Estimated by a model fitted to DFT

surrogate r2SCAN+rVV10 gives P41212 Ti5Si4(100) on P63/mmc NiSb(0001) a work of separation (WoS) of 3.88 J/m2.